Rough figures, taken from calculations and perturbed at random

- monoclinic HfO2 (space group P21/c), interstitial O: approximate HSE06 (2+/+) double donor level above the valence band 0.46 eV